Machine-learning estimates, not calculations

ML-predicted r²SCAN+rVV10 gives a film of K2PtCl4(100) on TlSe(100) a work of separation of 0.2 J/m².